Estimates for ideal, clean interfaces

Compound  Method  Remark  Result
hexagonal Lu(0001) on cubic BaNbO<sub>3</sub>(100)  ML-estimated r2SCAN+rVV10  -  ideal work of separation (W<sub>sep</sub>) 2.49 J m⁻²
tetragonal Nb<sub>4</sub>O<sub>5</sub>(100) on orthorhombic CrB(111)  ML-estimated r2SCAN+rVV10  -  ideal work of separation (W<sub>sep</sub>) 3.54 J m⁻²
cubic Fe(100) on tetragonal XeF<sub>2</sub>(101)  ML-estimated r2SCAN+rVV10  this method failed a lab check: work of separation  ideal work of separation (W<sub>sep</sub>) 2.96 J m⁻²
orthorhombic PtSi(101) on rhombohedral CaCN<sub>2</sub>(01-12)  ML-estimated r2SCAN+rVV10  this method failed a lab check: work of separation  ideal work of separation (W<sub>sep</sub>) 0.85 J m⁻²
hexagonal Ti(10-11) on orthorhombic Y<sub>3</sub>Ge<sub>5</sub>(011)  ML-estimated r2SCAN+rVV10  -  ideal work of separation (W<sub>sep</sub>) 3.55 J m⁻²
Rh(111)/MgF<sub>2</sub>(110) (rutile type) stack  ML-estimated r2SCAN+rVV10  this method failed a lab check: a work of adhesion's change between two substrates  separation work 0.6 J m⁻²
Fd-3m HfW2(100) on R-3m Bi2Te3(0001)  ML-estimated r2SCAN+rVV10  this method failed a lab check: work of separation  ideal work of separation (W<sub>sep</sub>) 2.82 J m⁻²
Y(0001) on NaTaO3(010) (orthorhombic perovskite structure)  ML-estimated r2SCAN+rVV10  this method failed a lab check: a work of adhesion's change between two substrates  separation work 1.25 J m⁻²
orthorhombic Ta<sub>5</sub>B<sub>6</sub>(010) on orthorhombic AlGaN<sub>2</sub>(010) [wurtzite (10-10)]  ML-estimated r2SCAN+rVV10  this method failed a lab check: work of separation  ideal work of separation (W<sub>sep</sub>) 2.95 J m⁻²
Cmcm ScGe(010) on I41/amd Sn(100)  ML-estimated r2SCAN+rVV10  -  ideal work of separation (W<sub>sep</sub>) 1.53 J m⁻²
P63/mmc PtSn(10-11) on I41/amd Mo2N(101)  ML-estimated r2SCAN+rVV10  -  ideal work of separation (W<sub>sep</sub>) 3.86 J m⁻²
tetragonal TaNi<sub>2</sub>(112) on cubic TaC(100)  ML-estimated r2SCAN+rVV10  -  ideal work of separation (W<sub>sep</sub>) 4.27 J m⁻²
P4/mmm BaNb4O6(100) on Pm-3n Mo3Si(110)  ML-estimated r2SCAN+rVV10  -  ideal work of separation (W<sub>sep</sub>) 3.48 J m⁻²
hexagonal Tc(0001) on tetragonal V<sub>3</sub>S(110)  ML-estimated r2SCAN+rVV10  -  ideal work of separation (W<sub>sep</sub>) 4.22 J m⁻²
tetragonal Zr<sub>3</sub>Ge(100) on hexagonal Zr(0001)  ML-estimated r2SCAN+rVV10  -  ideal work of separation (W<sub>sep</sub>) 3.34 J m⁻²
hexagonal MoSe<sub>2</sub>(0001) on orthorhombic CaSnO<sub>3</sub>(001)  ML-estimated r2SCAN+rVV10  -  ideal work of separation (W<sub>sep</sub>) 0.4 J m⁻²
cubic NdCd(100) on cubic Al(111)  ML-estimated r2SCAN+rVV10  -  ideal work of separation (W<sub>sep</sub>) 2.18 J m⁻²
cubic TmIn<sub>3</sub>(110) on cubic K(110)  ML-estimated r2SCAN+rVV10  -  ideal work of separation (W<sub>sep</sub>) 0.95 J m⁻²
Cu(001)/LaAlO<sub>3</sub>(10−14) (rhombohedral perovskite type) stack  ML-estimated r2SCAN+rVV10  this method failed a lab check: a work of adhesion's change between two substrates  separation work 1.22 J m⁻²
hexagonal TaB<sub>2</sub>(0001) on cubic HfB<sub>12</sub>(111)  ML-estimated r2SCAN+rVV10  -  ideal work of separation (W<sub>sep</sub>) 7.81 J m⁻²
cubic NbN(100) on hexagonal Er(10-10)  ML-estimated r2SCAN+rVV10  -  ideal work of separation (W<sub>sep</sub>) 2.88 J m⁻²
cubic TiRu(100) on orthorhombic Ca<sub>2</sub>Sn(100)  ML-estimated r2SCAN+rVV10  this method failed a lab check: work of separation  ideal work of separation (W<sub>sep</sub>) 2.35 J m⁻²
F-43m ScPdSb(100) on P42/mnm MgSb2O6(100)  ML-estimated r2SCAN+rVV10  -  ideal work of separation (W<sub>sep</sub>) 2.09 J m⁻²
orthorhombic CaAg(010) on orthorhombic VB(001)  ML-estimated r2SCAN+rVV10  -  ideal work of separation (W<sub>sep</sub>) 2.23 J m⁻²